Rough figures, taken from calculations and perturbed at random.

What does approximate r²SCAN+rVV10 with HSE06 band edges give for the hole barrier from ZrSe₂ into MoSSe of the MoSSe/ZrSe₂ vdW heterojunction (remark: this method failed a lab check: barrier for holes)? about -0.1 eV.
Checked the approximate r²SCAN energy barrier for migration along [0 0 1] for Na interstitial migration in zircon-type ZrSiO₄ (I4₁/amd, 1+ charge state) and got 0.09 eV.
System: the (Ga_{Sb} + Si_{Sb}) complex in gallium antimonide-I; functional: approximate HSE06; (-1/-2) double acceptor level below the conduction band: about 0.23 eV.
Checked the approximate r²SCAN association energy (Ca_{La}⁻¹ + Hf_{Al}⁺¹ ⇌ (Ca_{La}-Hf_{Al})⁰, > 0 is attractive) for the (Ca_{La} + Hf_{Al}) complex in rhombohedral LAO (R-3c) and got 0.10 eV.
Checked the approximate HSE06 association energy (neutral pair from neutral constituents, > 0 is attractive) for Ge on C's site next to interstitial C in C (Fd-3m) and got 1.9 eV.
According to approximate r²SCAN, the shift of the VBO and CBO (Al₀.₂₅Ga₀.₇₅N − GaN) for Sb in place of N at the interface of Al0.25Ga0.75N on GaN(0001) (2.85×10¹⁴ per cm²) equals -0.16 eV.
With exchange and correlation described by approximate r²SCAN, the grain boundary segregation free energy for the Ru impurity in W at T = 700 K is about -1.43 eV.
With exchange and correlation described by approximate HSE06, the metastable (+1/0) donor level below the conduction band for N on O's site next to N on O's site in monoclinic HfO2 (P21/c) is 2.34 eV.
With exchange and correlation described by approximate HSE06, the association energy (neutral pair from neutral constituents, > 0 is attractive) for Ag on Cd's site next to a vacancy of Te in zinc-blende CdTe (F-43m) is 1.4 eV.
For a system consisting of Cl interstitial migration in zinc-blende gallium arsenide (F-43m, 1- charge state), the approximate HSE06 migration barrier for 3D percolation is about 0.62 eV.
The entry for the (F_{O} + Sr_{Hf}) complex in HZO (Pc, an ordered alloy) records the approximate HSE06 (-1/-3) transition level below the conduction band as 0.33 eV.
The association energy (neutral pair from neutral constituents, > 0 is attractive) that approximate HSE06 assigns to the (Cl_{Te} + Vac_{Zn}) complex in zinc-blende ZnTe is about 2.93 eV.
Here the migration barrier for 3D percolation for Br interstitial migration in zinc-blende gallium arsenide (F-43m, 1- charge state) is given by approximate r²SCAN as about 0.78 eV.
Checked the approximate r²SCAN Arrhenius activation energy for diffusion for the In–vacancy pair moving on the Cu sublattice in fcc copper (Fm-3m) and got 1.33 eV.
The approximate HSE06 number for the (0/-1) acceptor level above the valence band of the (S_{N} + Vac_{Al}) complex in wurtzite aluminum nitride (P6₃mc) (remark: S_N–v_Al can rearrange into a lower defect) is about 2.2 eV.
